Machine-learning estimates, not calculations

[surrogate HSE06] InGaZnO4 (P2/m), Si_Ga-Na_i pair, an ordered alloy: charge-neutral pair binding energy = -0.26 eV
[ML-predicted HSE06] beta-Si3N4 (P63/m), Mg-on-Si substitution next to Zr at a site normally held by Si: pair binding energy for a Fermi level at the conduction band's bottom = -1.87 eV
[estimated HSE06] 4H-SiC, interstitial Be with Sc substituting for Si as its nearest neighbour: binding energy at E_F = the conduction band's bottom = 0.54 eV
[ML-HSE06] monoclinic hafnium oxide, vanadium interstitial defect paired with a substitutional Mg impurity at the Hf site: complex binding energy for neutral pair from neutral constituents (isolated defects minus complex) = 6.48 eV
[ML-predicted HSE06] Ge-I, interstitial K next to interstitial Li: binding energy (positive if they attract) (K_i(+1) + Li_i(+1) → K_i–Li_i(+2)) = -0.16 eV
[ML-predicted HSE06] α-Al2O3, first-neighbour pair formed by substitutional O on the Al site and P occupying one O site: binding energy of the complex formed via O_Al(-1) + P_O(-1) → O_Al–P_O(-2) = 3.2 eV
[ML-HSE06] silicon, Au at a Si site paired with a N_i interstitial: binding energy in the neutral charge state = 1.46 eV
[estimated HSE06] w-AlN, 1NN complex of one Be atom in an interstitial position with a single N interstitial: binding energy of the neutral pair = 2.74 eV
[ML-predicted HSE06] monoclinic ZrO2, complex of Ba on the Zr site and In at a Zr site: binding energy (positive if they attract) (between neutral defects) = 1.06 eV
[ML-HSE06] β-Ga2O3 (C2/m), Te substituting for O and an extra Cl atom between lattice sites side by side: neutral complex dissociation energy = 0.35 eV
[surrogate HSE06] zinc-blende ZnSe (F-43m), potassium atom at an interstitial site beside an Y_Zn substitution: binding energy for all-neutral constituents = -0.16 eV
[surrogate HSE06] zinc-blende GaSb, K_Ga-Ta_Ga complex: binding energy with pair and constituents neutral = 0.16 eV
[ML-HSE06] zinc-blende GaAs, B_Ga substitutional defect immediately neighbouring the Sc-on-Ga substitution: fixed-charge binding energy for B_Ga(0) + Sc_Ga(0) → B_Ga–Sc_Ga(0) = 0.06 eV
[estimated HSE06] α-quartz SiO2, Re on the Si sublattice and an empty Si lattice site on neighbouring sites: pair binding energy for a Fermi level at the conduction band's bottom = 0.2 eV
[surrogate HSE06] cuprite Cu2O, Na interstitial and the Co interstitial on neighbouring sites: reaction energy gain for Co_i(-1) + Na_i(+1) → Co_i–Na_i(0) = 0.64 eV
[ML-predicted HSE06] wurtzite GaN, complex of lithium on the gallium site and yttrium replacing a gallium atom: defect-pair binding energy for Li_Ga(-2) + Y_Ga(0) → Li_Ga–Y_Ga(-2) = 0.16 eV
[surrogate HSE06] tetragonal SrTiO3, nearest-neighbor pair of Mn on the Sr site and substitutional Cu on the Sr sublattice: neutral-state association energy = 0.21 eV
[ML-estimated HSE06] quartz-type GeO2, single F interstitial as a nearest neighbour of an extra Mn atom between lattice sites: charge-conserving binding energy for F_i(-1) + Mn_i(0) → F_i–Mn_i(-1) = 0.51 eV
[ML-HSE06] cubic In2O3, 1NN complex of an interstitial Fe atom with Ta occupying one In site: E_B (neutral) = 0.05 eV
[estimated HSE06] cubic BN, F at a N site next to substitutional Sr on the B sublattice: binding energy (positive if they attract) (F_N(+2) + Sr_B(0) → F_N–Sr_B(+2)) = 2.43 eV
[ML-estimated HSE06] carbon (C) (#227), substitutional N atom neighboring a substitutional vanadium atom: pair binding energy (energy released on pairing) for EF at the CBM = 2.06 eV
[ML-HSE06] Hf0.5Zr0.5O2 in hafnia's polar orthorhombic form, with Hf and Zr in alternate (001) planes, single S atom replacing O next to Hf at an interstitial site: binding energy (positive if they attract) (S_O(-2) + Hf_i(-2) → S_O–Hf_i(-4)) = 0.64 eV